These calculated values have been blurred a little, so none is exact.

The interfacial segregation energy relative to bulk In₀.₅Ga₀.₅P for Al replacing Ga or In at the interface of In₀.₅Ga₀.₅P grown on GaAs(001) (0.78×10¹⁴ cm⁻²), according to approximate r2SCAN, is 0.12 eV.
The approximate HSE06 data give the interfacial segregation energy relative to bulk GaAs for interstitial fluorine at the interface of GaAs grown on (001)-oriented germanium (1.55×10¹⁴ cm⁻²) as about -0.31 eV.
Our approximate r2SCAN estimate of the dopant segregation energy (interface minus Ge bulk) for Te substituting for Ge or Si at the interface between Si₀.₅Ge₀.₅ and the Ge(001) substrate (1.55×10¹⁴ cm⁻²) (remark: the alloy is an ordered stand-in) is -0.2 eV.
Within the approximate r2SCAN approximation, the dopant segregation energy (interface minus Ge bulk) for Mg substituting for Ge or Si at the interface between Si₀.₅Ge₀.₅ and the Ge(001) substrate (1.55×10¹⁴ cm⁻²) (remark: the alloy is an ordered stand-in) takes the value about 0.0 eV.
Question: For Te in place of Ge at the interface of GaAs on Ge(001) (0.78×10¹⁴ per cm²), what is the dopant segregation energy (interface minus Ge bulk) in approximate r2SCAN? Answer: about -0.34 eV.
For an interfacial B impurity occupying the Al, Ga or In site in the In₀.₅Al₀.₅P-on-In₀.₅Ga₀.₅P(001) heterostructure (0.78×10¹⁴ cm⁻²), we find the approximate r2SCAN interfacial segregation energy relative to bulk In₀.₅Al₀.₅P to be about -0.1 eV.
For sulfur occupying Ge or Si lattice sites at the interface of Si₀.₅Ge₀.₅ on (001)-oriented silicon (1.69×10¹⁴ cm⁻²) (remark: the alloy is an ordered stand-in), approximate HSE06 gives the interfacial segregation energy relative to bulk Si₀.₅Ge₀.₅ as about -0.05 eV.
We report the approximate r2SCAN interfacial segregation energy relative to bulk Si₀.₇₅Ge₀.₂₅ for Te in place of Ge or Si at the interface of Si0.75Ge0.25 on Si(110) (1.19×10¹⁴ per cm²) (remark: the alloy is an ordered stand-in) as 0.03 eV.
Approximate HSE06 interfacial segregation energy relative to bulk Si₀.₇₅Ge₀.₂₅ for N in place of Ge or Si at the interface of Si on Si0.75Ge0.25(001) (1.66×10¹⁴ per cm²) (remark: another sort of site lies lower; the alloy is an ordered stand-in; a nearly equal site gives another shift): 0.0 eV.
The approximate HSE06 number for the interfacial segregation energy relative to bulk Si₀.₅Ge₀.₅ of gallium occupying Ge or Si lattice sites at the interface of Si₀.₅Ge₀.₅ on (110)-oriented silicon (1.19×10¹⁴ cm⁻²) (remark: the alloy is an ordered stand-in) is about 0.07 eV.
Question: For B replacing Ga or In at the interface of In₀.₅Ga₀.₅As grown on InP(001) (0.72×10¹⁴ cm⁻²), what is the interfacial segregation energy relative to bulk In₀.₅Ga₀.₅As in approximate r2SCAN? Answer: -0.31 eV.
